TaRu16Si15 [P4/mmm]; ML-r2SCAN; free-carrier plasma energy without interband screening 4.14 eV
MgPd$_2$Sn [Cmcm]; ML-r2SCAN; free-carrier plasma energy without interband screening 6.07 eV
ScIrTe [F-43m]; ML-r2SCAN; free-carrier plasma energy without interband screening 1.90 eV
Mg2Nb3VN6 [P63/mcm]; ML-r2SCAN; free-carrier plasma energy without interband screening 1.30 eV